Estimates, from a fitted model

# ML-estimated nanoindentation hardness [GPa]
Cr2BaCl8, 1.71
Mn25I21, 1.29
Sr6Nb7AlO25, 7.1
AlCuSe4Si, 3.94
Ag0.76Ge0.24, 3.01
Sn2Ti, 3.23
Al7Mn2Y6DyGe4, 6.2
Ti4Cu3BaO12, 9.4
Ca0.88La0.12Fe0.702Pd0.298As2, 4.89
Ta3Si4, 14.0
hexagonal Zn0.99Cu0.01O (P6_3mc), 4.66
VMnTaNbHfC5, 21.9
NiGe5, 4.41
Gd2.985Nd0.015Sc1.994Cr0.006Al3O12, 12.3
Al4Ti2Tb, 5.7
Ti0.8036Cr0.0164Ta0.1Al1.08, 4.47
Pd2Sc, 5.00
TaNbMnMoW, 7.0
AgCoFe, 1.96
orthorhombic Ru0.89Os0.08Ir0.0285Pd0.0015As2 (Pnnm), 9.6
La3ScO6, 7.3
Ta0.83Re0.17, 4.38
hexagonal Ti0.92Zr0.08 (P6_3/mmc), 2.57
SrLi2Si, 2.42